Task: estimate the ML-r²SCAN result for LaCo2N6 [P-4m2, No. 115].
Answer: α_V/3 at 300 K 11 ×10⁻⁶ K⁻¹

Q: What does ML-r²SCAN, quasi-harmonic to first order give for Y12WSeO24 [P1]?
A: The average linear CTE at 300 K (r2SCAN) is 8 ×10⁻⁶ K⁻¹.

Q: What does ML-r²SCAN give for Hf2NbC2 [C2/c, No. 15]?
A: The α_V/3 at 300 K is 5 ×10⁻⁶ K⁻¹.

Task: estimate the ML-r²SCAN, quasi-harmonic to first order result for Pd2B [Pnnm, No. 58].
Answer: average linear CTE at 300 K (r2SCAN) 9 ×10⁻⁶ K⁻¹

Q: What does ML-r²SCAN give for Sr2NbN3 [C2/c]?
A: The α_V/3 at 300 K is 10 ×10⁻⁶ K⁻¹.

Task: estimate the ML-r²SCAN result for Hf5InN4 [I4/m, No. 87].
Answer: α_V/3 at 300 K 7 ×10⁻⁶ K⁻¹

Q: What does ML-r²SCAN, quasi-harmonic to first order give for PbPtAs [F-43m, No. 216]?
A: The average linear CTE at 300 K (r2SCAN) is 13 ×10⁻⁶ K⁻¹.

Task: estimate the ML-r²SCAN, quasi-harmonic to first order result for Ca3Al2Ge2 [Cm].
Answer: average linear CTE at 300 K (r2SCAN) 15 ×10⁻⁶ K⁻¹

Task: estimate the ML-r²SCAN, quasi-harmonic to first order result for Y3Zr4Ge6Rh8 [P2_1/m, No. 11].
Answer: average linear CTE at 300 K (r2SCAN) 9 ×10⁻⁶ K⁻¹

Task: estimate the ML-r²SCAN+rVV10, quasi-harmonic to first order result for Tl3InSb2Te2Se4 [C2/m].
Answer: average linear CTE at 300 K (r2SCAN) 22 ×10⁻⁶ K⁻¹

Q: What does ML-r²SCAN, quasi-harmonic to first order give for CaTi(BO3)2 [C2, No. 5]?
A: The average linear CTE at 300 K (r2SCAN) is 7 ×10⁻⁶ K⁻¹.

Task: estimate the ML-r²SCAN, quasi-harmonic to first order result for Ho2Re2C3 [C2/m, No. 12].
Answer: average linear CTE at 300 K (r2SCAN) 6 ×10⁻⁶ K⁻¹

Task: estimate the ML-r²SCAN, quasi-harmonic to first order result for CdCo4Cu3O8 [C2/m, No. 12].
Answer: average linear CTE at 300 K (r2SCAN) 7 ×10⁻⁶ K⁻¹

Q: What does ML-r²SCAN give for Nb2Zn3Se2O6 [P1]?
A: The α_V/3 at 300 K is 5 ×10⁻⁶ K⁻¹.

Task: estimate the ML-r²SCAN, quasi-harmonic to first order result for ScIn3 [Pm-3m, No. 221].
Answer: average linear CTE at 300 K (r2SCAN) 18 ×10⁻⁶ K⁻¹

Task: estimate the ML-r²SCAN, quasi-harmonic to first order result for Ti4CrN3 [P6_3/mmc, No. 194].
Answer: average linear CTE at 300 K (r2SCAN) 7 ×10⁻⁶ K⁻¹

Task: estimate the ML-r²SCAN, quasi-harmonic to first order result for CaYGaO4 [Pnma, No. 62].
Answer: average linear CTE at 300 K (r2SCAN) 6 ×10⁻⁶ K⁻¹

Task: estimate the ML-r²SCAN+rVV10, quasi-harmonic to first order result for Sc3InO [Pm-3m, No. 221].
Answer: average linear CTE at 300 K (r2SCAN) 11 ×10⁻⁶ K⁻¹

Task: estimate the ML-r²SCAN+U result for HfCu4SnO8 [P-1, No. 2].
Answer: α_V/3 at 300 K 7 ×10⁻⁶ K⁻¹

Q: What does ML-r²SCAN, quasi-harmonic to first order give for Sn7AsPt36 [Fmmm, No. 69]?
A: The average linear CTE at 300 K (r2SCAN) is 10 ×10⁻⁶ K⁻¹.

Q: What does ML-r²SCAN give for Ba2Zr7O16 [R-3, No. 148]?
A: The α_V/3 at 300 K is 7 ×10⁻⁶ K⁻¹.

Task: estimate the ML-r²SCAN result for Tl2TeO4 [P4_2/mbc, No. 135].
Answer: α_V/3 at 300 K 17 ×10⁻⁶ K⁻¹

Q: What does ML-r²SCAN give for Ca3Al3VSi2O14 [P321, No. 150]?
A: The α_V/3 at 300 K is 8 ×10⁻⁶ K⁻¹.

Q: What does ML-r²SCAN give for FeC6O4Cl2·3H2O [C2/c, No. 15]?
A: The α_V/3 at 300 K is 19 ×10⁻⁶ K⁻¹.